tetragonal Ni4Pt3Ti (I4/mmm) / ML-r2SCAN meta-GGA / interband part of Im ε(ω) at a photon energy of 1.25 eV 56
orthorhombic CoGe2Mg (Amm2) / ML-r2SCAN meta-GGA / average interband contribution to Im(ε) in the 800–2500 nm range 23